Machine-learning estimates, not calculations

ZB InP, (W(In)–Fe(In)) defect complex by ML-HSE06 -> complex binding energy (energy released on pairing) for Fe(In) (q = -1) + W(In) (q = +1) → (Fe(In)–W(In)) (q = 0) 0.37 eV
zircon-type HfSiO4, (Mn(Si)–Ge(Hf)) defect complex by estimated HSE06 -> complex binding energy (energy released on pairing) for neutral defects 0.6 eV